formula, symmetry, system, theory, remark, result
Ca2ScF7, P21/c, -, ML-r2SCAN, -, predicted bandgap energy 7.2 eV
monoclinic Gd2Mo4O15, P2_1/c, -, ML-r²SCAN+U, -, hole effective mass 20 m₀
tetragonal As2Se2S, I-42m, -, ML-r²SCAN+rVV10, without LO-TO splitting, maximum zone-center phonon frequency (no LO-TO splitting) 314 cm^-1
monoclinic H8C10SNCl2O4, P2_1/c, -, ML-HSE06, -, predicted bandgap energy 2.9 eV
orthorhombic K2ZnPb, Cmcm, temperature: 300, ML-r2SCAN, -, mean κ_lat at 300 K with no phonon–isotope scattering (r2SCAN phonon BTE) 0.7 W m⁻¹ K⁻¹
orthorhombic Be2TiSnN4, Pmn2_1, (0 1 0) slab, an ML model of the study of adsorption in HSE06 (starting from r²SCAN+rVV10's structures), -, O adsorption energy (HSE06) 2.0 eV
I41/a AgTcO4(101) on Pnma BaCO3(100), -, -, ML-r²SCAN+rVV10, this method failed a lab check, W_sep 0.7 J/m^2
Ba5(LaO3)3F, P21, -, ML-r2SCAN, without LO-TO splitting, maximum zone-center phonon frequency (no LO-TO splitting) 530 cm^-1